Hf12Zr3Ta4Zn20Sn in Pm by ML-r²SCAN => predicted band gap 0.00 eV
Cu2CdCl4 in I-42m by ML-HSE06 => energy of formation -0.90 eV/atom
Ce3Mg6ZrGa2 in I4/mmm, (110) surface plane by ML-r²SCAN => work function 3.31 eV
SbSiTe3 in R-3, H_i defect, in the growth that favours it most by ML-r2SCAN+rVV10 with HSE06 band edges (remark: further charges may be stable) => formation energy with Fermi level in mid gap 1.31 eV
MgS in Fm-3m, N_S defect by ML-DD-RSH-CAM (remark: further charges may be stable) => transition level above valence band (0/-1) 1.16 eV
Ga2TeSeS in Cc by ML-r²SCAN => static permittivity 10.4
Gd2NiBi2Pd in P2_1 by ML-r²SCAN => static permittivity 26.5
BaGeCa2S4 in Imma by ML-r2SCAN and r2SCAN+rVV10 => electronic permittivity 6.00
In0.125Al0.375Ga0.5N/Al0.125Ga0.875N on AlN(0001) by ML-HSE06 with spin–orbit coupling (remark: this method failed a lab check) => hole barrier from the first layer into the second 0.02 eV
non-crystalline Zn35.1Mg7.1Sn5.2O52.6 by ML-r²SCAN (remark: a learned potential made the glass) => static dielectric constant 12.5
LiBC2O6 in C2 by ML-r²SCAN => static permittivity 4.82
AlTeI in Pmn2_1 by ML-r2SCAN+rVV10 => predicted band gap 2.65 eV